Estimates, from a fitted model

Table. ML-estimated Young's modulus [GPa].
RuEu$_{7}$ is 24.5
Mn$_{6}$Nb$_{7}$ is 222
CaNbCrS$_{5}$ is 71
Li$_{2}$FeB$_{2}$ is 95
Pnma NbPtO is 237
CrIn$_{2}$Sb$_{2}$ is 64
Sm$_{0.25}$Ce$_{0.75}$Zn is 64
Na$_{2}$Zn$_{0.4}$Ba$_{0.6}$Ge is 36.1
Ba2Zn2Ir2O is 79
Zr$_{0.88}$W$_{0.12}$C is 417
Ba$_{0.92}$Ni$_{4}$Sb$_{7.54}$Sn$_{4.46}$ is 110
RbLa$_{9}$TaTc$_{3}$O$_{27}$ is 107
P6/mmm Ti$_{0.92}$Zr$_{0.08}$B$_{2}$ is 564
Y$_{2}$Fe$_{12.75}$Co$_{4.25}$N$_{3.1}$ is 197
V$_{2.55}$Ta$_{0.45}$Se$_{4}$ is 107
Ga0.9B0.1Cd3N is 85
Ti$_{3}$Ge$_{0.4}$Si$_{0.6}$C$_{2}$ is 321
I-43m Mg8Ni5 is 92
Ni$_{0.04}$Pd$_{0.96}$ is 137
Pnma C3Cu7 is 141
SiC$_{0.9865}$S$_{0.0305}$B$_{0.015}$ is 391
Pr$_{2}$W$_{3}$O$_{12}$ is 82
Na$_{3}$P$_{11}$H$_{9}$N$_{3}$ is 24.6
Ni$_{6}$AlSiC$_{4}$ is 183
Er2RhC is 107
Ca4TaIn3P2O16 is 114
Ti$_{3}$Re$_{2}$C$_{3}$Cl$_{2}$ is 151
Nb1.9Cr1.1 is 161
K$_{2}$Sr$_{2}$Si$_{2}$O$_{7}$ is 88
TiGe is 196
Tb3Ga3FeGe2 is 136
Ag3Ge is 82